# Output of a DFT surrogate for possibly hypothetical materials

Task: estimate the ML model of a dielectric-dependent hybrid + SOC result for β-AlGaO3/β-Al0.5In0.25Ga1.25O3 on a (010) β-Al0.25Ga1.75O3 substrate (remark: this method failed a lab check).
Answer: conduction band discontinuity ΔEc (positive if higher in β-Al0.5In0.25Ga1.25O3) -0.90 eV

Task: estimate the ML-r2SCAN+rVV10 with HSE06 band edges result for Sc vacancy in ScSb3O6 (R-3m) (in the growth that favours it most) (remark: further charges may be stable).
Answer: ΔHf (EF = E_VBM + Eg/2) 2.29 eV